Estimated by a model fitted to DFT

Within ML-predicted r2SCAN+rVV10, the LaRu$_{2}$ (100)/SiS$_{2}$ (110) interface (remark: this method failed a lab check: work of separation) is found to have a work of separation of 1.6 J/m².